ML-r2SCAN gives Sc₂TaC₃ [P3̄m1] a bulk modulus of 217 GPa.
ML-r²SCAN+rVV10 predicts that the Mg₃Si₄O₁₀(OH)₂ bilayer (remark: this method failed a lab check) has a work of separation of 0.247 J/m².